These calculated values have been blurred a little, so none is exact

compound, symmetry, system, method, remark, result
Au, Fm-3m, "Ni migration by the vacancy mechanism, fcc, on Au's site, paired with a vacancy of Au", approximate r2SCAN, "2 of the search's elastic bands or relaxations gave no result, which could hide a lower path", migration enthalpy (in all three dimensions) 0.94 eV
cubic BN, -, "interstitial Mn atom with charge +2, unpaired electrons: 1", approximate r2SCAN, "If the spin changes on the way, to 3 unpaired electrons, the barrier in r2SCAN could be as low as 2.72 eV; If the spin changes on the way, to 3 unpaired electrons, the barrier in HSE06 could be as low as 2.59 eV", migration barrier (in all three dimensions) 2.34 eV
Ta, -, "Mg on Ta moving with a neighbouring V_Ta, bcc", approximate r2SCAN, -, migration enthalpy (in all three dimensions) 0.39 eV
ZrN, Fm-3m, "Cu_Zr bound to a nearest-neighbour Zr vacancy, rock-salt", approximate r2SCAN, -, migration barrier (in all three dimensions) 3.12 eV